Estimates, from a fitted model

ML-estimated total thermal conductivity [W/(m K)]
Fe3Ge2Te6 [P-31c] | 1.6
Nb0.24Ta0.76Se2 [P63/mmc] | 4.2
Ba3 Fe4 O9 | 3.7
Al1 Li1 S2 | 10
Al4 Ce1 Sb12 | 3.0
ZnSb2S4 | 1.2
Re2 Si3 | 26
Nd0.23Ce0.77B6 | 45
Fe1 Sb1 Ti1 | 12
BaSnS3 | 1.0
Cs1 Te2 Tl3 | 0.41
Cl3 Nd3 O6 Sm2 | 2.0
Cl6 Fe1 Ga1 | 1.7
Er0.0479In0.0394Lu0.9101Se1.0026 [P63/mmc] | 7.2
Mg0.993Be0.007Te | 6.5
Cd1 Si1 Te2 | 1.5
Co1 P1 V1 | 10
Ag1 Sc1 Te2 [R-3m] | 1.0
Ga2 Nd3 O12 Y3 | 3.5
ordered In1.5Al0.5O3 | 9
In0.17Ga0.83P | 20
Ge5 Pr3 Ta1 | 6.5
Bi4 Rb1 Te6 | 0.74
CsCdP [P4/nmm] | 1.8